Formula; Space group; Theory; Bulk modulus [GPa]
Ir6Ni3Pt3Ru2; C2/m, No. 12; ML-r²SCAN; 306
Ir7RhRu2Sc10Y7; P321, No. 150; ML-r²SCAN; 109
Cs3La3Pd2; C2/m, No. 12; ML-r²SCAN; 12
Li2Rh2SbTlZr2; I-42d, No. 122; ML-r2SCAN+rVV10; 133
B2Hf2Nb2O9; P3m1, No. 156; ML-r²SCAN; 204
Mg13In3; Fd-3m; ML-r²SCAN; 42
N2TaZr3; P-6m2, No. 187; ML-r²SCAN; 195
Ga12Mg10ScY; I-4m2, No. 119; ML-r²SCAN; 58
NiAu2As2; P2/m; ML-r²SCAN; 106
YbAl3F12; P-1; ML-r²SCAN; 56
Br7Ge2Tl3; P21/c, No. 14; ML-r2SCAN+rVV10; 19
Lu2Sn3; Cmme; ML-r²SCAN; 68
BaBe4P4Ra; P2, No. 3; ML-GGA-PBEsol; 65
Ba8GaSn2; C2/m; ML-r²SCAN; 16
Be(O2)(SeO3); P212121; ML-r²SCAN; 23
Li2SSe3SnSr; P1, No. 1; ML-r2SCAN+rVV10; 34